Machine-learning estimates for real and hypothetical materials (not simulated directly).

ML-PBEsol run on TcCo4V4C2 [P422] finished: room-temperature resistivity = 106 μΩ·cm
ML-PBEsol run on Ti2B2F [R-3m] finished: room-temperature resistivity = 29.5 μΩ·cm
ML-PBEsol run on BiCo2Hf [Fm-3m] finished: room-temperature resistivity = 46.3 μΩ·cm
ML-PBEsol run on Pt3RuGa9Mg3 [I-4m2] finished: room-temperature resistivity = 49 μΩ·cm